Approximate values from a learned model for known or invented materials.

ML-r2SCAN+rVV10 and r2SCAN run on TiP2 in Pc finished: electron polaron effective mass = 0.5 m_e
ML-r2SCAN run on monoclinic Au₃Ag₂Mg₄ in C2/m, (311) slab finished: mean tensile surface stress (τ_11 + τ_22)/2 = 1.4 N/m
ML-r2SCAN with spin–orbit coupling run on triclinic C₉H₆N₂S in P1̄ finished: SOC-corrected r2SCAN band gap = 2.6 eV
ML-r2SCAN run on monoclinic BiNa₅In₇ in Cm finished: E_coh (SOC) = 2.0 eV atom⁻¹
ML-r2SCAN run on orthorhombic MgAgP₄ in Cmmm finished: reflectance (λ = 550 nm) = 32 %
ML-r2SCAN run on triclinic Hf₇ZnTe₂RuO₂₃ in P1̄ finished: frequency of the highest longitudinal optical (LO) mode at the Γ point = 826 cm⁻¹
ML-r2SCAN shifted to the HSE06 gap run on orthorhombic V₁₆OSe₁₅ in Pmc2₁ finished: photon energy at which the direct absorption coefficient reaches 10 μm⁻¹ = 1.8 eV
ML-r2SCAN run on orthorhombic GaV₆Te₂ in Cmcm finished: net magnetic moment μ = 0.00 μB per atom